Estimates for ideal, clean interfaces

compound  method  remark  work of separation [J/m^2]
Nb₅N₆ (0001) [P6₃/mcm] with a Pt₂Te₃ (0001) [R-3m] overlayer  ML-r2SCAN+rVV10  -  1.5
Fm-3m TbTe(100) on Cmc21 WP2(021)  ML-r2SCAN+rVV10  -  1.6
BaSe (100) [Fm-3m] with a Ti (0001) [P6₃/mmc] overlayer  ML-r2SCAN+rVV10  this method failed a lab check: work of separation  1.2
Sr₃BiN (110) [Pm-3m] with a ZrGe₂ (010) [Cmcm] overlayer  ML-r2SCAN+rVV10  this method failed a lab check: work of separation  1.1